Machine-learning estimates, not calculations

Compound, Symmetry, System, Functional, Result
InGaZnO4, P2/m, "O at an interstitial site directly beside Ta at a site normally held by In, an ordered alloy", estimated HSE06, association energy for Ta_In(+2) + O_i(-2) → Ta_In–O_i(0) 2.01 eV
2H-AlN, -, Mn on the Al sublattice and the C-on-N substitution on neighbouring sites, ML-estimated HSE06, binding energy (positive if they attract) (C_N(-1) + Mn_Al(0) → C_N–Mn_Al(-1)) 0.71 eV